Estimates, from a fitted model

# ML-estimated band gap [electron-volts]; ML-estimated Debye temperature [K]
Te0.55Se0.35PbS0.092O0.008 0.32 170
Zn0.95Ni0.05O 3.31 420
Ca4Sc3ZrN7 2.03 590
Sr2BiTaO6 3.02 340
Cl6H0.48N0.1Rb1.9Te 2.60 150
Ba2NaBBr0.5Cl1.5O3 5.45 250
Mg0.24Mn0.76SiN2 3.72 710
BiOBr0.11Cl0.89 3.19 200
SrNd7Ta2AlO18 4.58 410
YPSe2O 1.92 220
N4Sr4Zr 1.67 330
monoclinic CeI5O16V (P21/c) 2.91 250
BeSiP2 2.02 660
Y3InCoS7 1.43 300
Al2Te2Se 2.33 210
Ca2CdBi4SeO12 3.00 270
orthorhombic Rb2HgBr4 (Pna21) 3.43 99
AgTbO2 3.43 270
TiNF 2.06 590
AlAs0.1Sb0.9 1.61 300
InP0.97Al0.03 1.45 300
Sr2SbRuO6 1.36 410
BaCu2SnTe4 0.85 180
RbAlSe2 3.53 160